## CuAuF6 (space group R-3)
ML-r2SCAN meta-GGA results
F_vib including zero-point energy at 200 K: 32 meV/atom